Estimated by a model fitted to DFT

| Formula | Theory | Remark | Ideal work of separation (W_sep) [J m⁻²] |
|---|---|---|---|
| monoclinic Ni3Sn4 (100)/orthorhombic Cu3Ge (001) | surrogate r²SCAN+rVV10 | - | 2.7 |
| rhombohedral Ni3Se2 (01-12)/monoclinic BiScO3 (010) | surrogate r²SCAN+rVV10 | this method failed a lab check: work of separation | 0.7 |
| orthorhombic NiB (010)/rhombohedral MoB2 (10-11) | surrogate r²SCAN+rVV10 | - | 3.7 |
| hexagonal PdTe (0001)/tetragonal Ir3Si (001) | surrogate r²SCAN+rVV10 | - | 2.9 |
| P-3m1 ZrTe2(0001) on Fm-3m ZrO2(110) | surrogate r²SCAN+rVV10 | this method failed a lab check: work of separation | 0.5 |
| monoclinic Gd3BiO3 (001)/orthorhombic BaCl2 (001) | surrogate r²SCAN+rVV10 | - | 0.7 |
| cubic Co2MnGa (110)/cubic TiNiSn (110) | surrogate r²SCAN+rVV10 | this method failed a lab check: work of separation | 4.3 |
| Fm-3m VH2(111) on Pnma Co2Si(100) | surrogate r²SCAN+rVV10 | - | 3.5 |